Machine-learning estimates, not calculations

formula & theory & remark & work of separation W$_{sep}$ [J/m^2] \\
\hline
Pd$_4$S (100) (P$\bar{4}$2$_1$c) grown on Ru (0001) (P6$_3$/mmc) & ML-r2SCAN+rVV10 & - & 3.83 \\
B$_{13}$C$_2$ (01$\bar{1}$5) (R$\bar{3}$m) grown on NiB (010) (Cmcm) & ML-r2SCAN+rVV10 & - & 2.82 \\
NiSi (011) (Pnma) grown on MgSiN$_2$ (100) (Pna2$_1$) & ML-r2SCAN+rVV10 & this method failed a lab check: work of separation & 2.8 \\
ThGe (100) (Fm$\bar{3}$m) grown on BaZrN$_2$ (001) (P4/nmm) & ML-r2SCAN+rVV10 & this method failed a lab check: work of separation & 1.52 \\
BaS (100) (Fm$\bar{3}$m) grown on BaS$_3$ (001) (P$\bar{4}$2$_1$m) & ML-r2SCAN+rVV10 & - & 0.31 \\
Cu$_2$CdGeSe$_4$ (001) (I$\bar{4}$2m) grown on Sr$_2$ZnN$_2$ (001) (I4/mmm) & ML-r2SCAN+rVV10 & - & 0.82 \\
Al$_3$Sc (111) coating on B-ended TaB$_2$ (0001) (aluminium diboride type) & ML-r2SCAN+rVV10 & this method has passed no lab check, and failed one on pairs that react & 2.82 \\
Zr$_3$O (0001) (R$\bar{3}$c) grown on TaO$_2$ (100) (P4$_2$/mnm) & ML-r2SCAN+rVV10 & - & 3.07 \\
P63/mmc Ru(10-11) on P212121 BaSiO3(001) & ML-r2SCAN+rVV10 & this method failed a lab check: work of separation & 0.92 \\
Cu (001) coating on ZrSi (111) (FeB type) & ML-r2SCAN+rVV10 & this method has passed no lab check, and failed one on pairs that react & 2.87 \\
Co (0001) coating on TiB (101) (FeB type) & ML-r2SCAN+rVV10 & this method has passed no lab check, and failed one on pairs that react & 3.85 \\
In (101) (I4/mmm) grown on ScAl$_3$C$_3$ (10$\bar{1}$2) (P6$_3$/mmc) & ML-r2SCAN+rVV10 & this method failed a lab check: work of separation & 1.68 \\
I4/mcm CuAl2(110) on Fm-3m Pt(111) & ML-r2SCAN+rVV10 & - & 5.03 \\
Pm-3m LuPd(100) on Fm-3m K2Te(110) & ML-r2SCAN+rVV10 & this method failed a lab check: work of separation & 0.79 \\
Tl (0001) coating on CeO$_2$ (110) (fluorite type) & ML-r2SCAN+rVV10 & this method failed a lab check: a work of adhesion's change between two substrates & 0.87 \\
RuO$_2$ (101) (P4$_2$/mnm) grown on TiAl (001) (P4/mmm) & ML-r2SCAN+rVV10 & - & 6.68 \\
NbAs (101) (I4$_1$md) grown on CaTi$_2$O$_4$ (001) (Cmcm) & ML-r2SCAN+rVV10 & - & 1.87 \\
Cu$_2$GeTe$_3$ (010) (Imm2) grown on Bi$_2$Se$_3$ (0001) (R$\bar{3}$m) & ML-r2SCAN+rVV10 & this method failed a lab check: work of separation & 0.24 \\
P6222 NbSi2(10-10) on Fm-3m LaMg3(111) & ML-r2SCAN+rVV10 & - & 2.79 \\
K (110) (Im$\bar{3}$m) grown on Lu$_2$WO$_6$ (101) (P2/c) & ML-r2SCAN+rVV10 & this method failed a lab check: work of separation & 0.94 \\
La (0001) (P6$_3$/mmc) grown on Ru$_5$Si$_3$ (010) (Pbam) & ML-r2SCAN+rVV10 & - & 3.58 \\
Pm-3m TmAu(100) on R-3m Sb(01-15) & ML-r2SCAN+rVV10 & - & 2.11 \\
ScGe$_2$ (021) (Cmcm) grown on NaRhO$_2$ (10$\bar{1}$4) (R$\bar{3}$m) & ML-r2SCAN+rVV10 & this method failed a lab check: work of separation & 1.7 \\
Cmce KO(110) on F-43m BeTe(110) & ML-r2SCAN+rVV10 & - & 0.34 \\